Estimated by a model fitted to DFT

- monoclinic HfO<sub>2</sub> [#14], interstitial tungsten diffusion, +6 charge state: ML-estimated hybrid DFT (HSE06) migration barrier 2.45 eV
- wurtzite ZnO, silver–vacancy defect pair (Ag<sub>Zn</sub>–Vac<sub>Zn</sub>): ML-estimated hybrid DFT (HSE06) binding energy (> 0 is attractive) for n-type limit, E<sub>F</sub> = E<sub>c</sub> -0.77 eV
- wurtzite AlN, scandium–lithium defect pair (Sc<sub>Al</sub>–Li<sub>i</sub>): surrogate hybrid DFT (HSE06) (remark: shallow levels aren't counted) ε(+/-) − E<sub>v</sub> 5.18 eV
- wurtzite GaN [P63mc], vacancy of Ga next to interstitial C: ML-hybrid DFT (HSE06) binding energy (> 0 is attractive) for n-type limit, E<sub>F</sub> = E<sub>c</sub> 2.64 eV
- diamond cubic Si [#227], sodium–silicon defect pair (Na<sub>i</sub>–Si<sub>i</sub>): ML-hybrid DFT (HSE06) (remark: shallow levels aren't counted) E<sub>c</sub> − ε(3+/+) 0.98 eV
- 3C-SiC [F-43m], O on C's site next to interstitial Co: ML-hybrid DFT (HSE06) (remark: shallow levels aren't counted) ε(3+/2+) − E<sub>v</sub> 0.73 eV
- zincblende BAs [#216], Vac<sub>B</sub>-mediated Ge<sub>B</sub> diffusion, +2 charge state: surrogate DFT (r2SCAN) migration barrier 4.19 eV
- α-quartz SiO<sub>2</sub>, carbon–phosphorus defect pair (C<sub>O</sub>–P<sub>O</sub>): ML-hybrid DFT (HSE06) (remark: shallow levels aren't counted) E<sub>c</sub> − ε(2+/+) 6.36 eV
- rutile TiO<sub>2</sub>, lutetium–nitrogen defect pair (Lu<sub>Ti</sub>–N<sub>O</sub>): ML-hybrid DFT (HSE06) binding energy (> 0 is attractive) for Lu<sub>Ti</sub>′ + N<sub>O</sub><sup>•••••••</sup> → (Lu<sub>Ti</sub>-N<sub>O</sub>)<sup>••••••</sup> 0.39 eV
- CuAu-I ordered InGaAs2 [P-4m2], Na on In's site next to interstitial Co, an ordered alloy: estimated hybrid DFT (HSE06) binding energy (> 0 is attractive) for Na<sub>In</sub>′ + Co<sub>i</sub><sup>•</sup> → (Na<sub>In</sub>-Co<sub>i</sub>)<sup>×</sup> 1.34 eV
- 2H-WSe<sub>2</sub>, arsenic–lanthanum defect pair (As<sub>W</sub>–La<sub>W</sub>): ML-hybrid DFT (HSE06) (remark: shallow levels aren't counted) ε(0/-) − E<sub>v</sub> 0.53 eV
- monoclinic ZrO<sub>2</sub> [#14], gallium–molybdenum defect pair (Ga<sub>Zr</sub>–Mo<sub>Zr</sub>): ML-estimated hybrid DFT (HSE06) binding energy (> 0 is attractive) for Ga<sub>Zr</sub>′ + Mo<sub>Zr</sub>′ → (Ga<sub>Zr</sub>-Mo<sub>Zr</sub>)′′ -0.05 eV